Neural-network predictions for materials that may not exist

GaZr2Mg9La (P1, No. 1); ML-r²SCAN; shear modulus of elasticity: 29.3 GPa
Ga6Ti5Hf (Immm, No. 71); ML-r²SCAN; shear modulus of elasticity: 77 GPa
ZrTa2Rh3 (P-3m1); ML-r²SCAN; shear modulus of elasticity: 44.1 GPa
Th3Y2N6 (C2/m, No. 12); ML-r²SCAN; shear modulus of elasticity: 64 GPa
Ag5Hg2BPPt5 (Pmm2, No. 25); ML-r²SCAN; shear modulus of elasticity: 33.2 GPa
Al4Au2La (Pnma, No. 62); ML-r²SCAN; shear modulus of elasticity: 54 GPa
TiMnMg2O5 (Ima2, No. 46); ML-r2SCAN+U; shear modulus of elasticity: 68 GPa
Cu2CoSrF8 (I-4, No. 82); ML-r²SCAN; shear modulus of elasticity: 19.3 GPa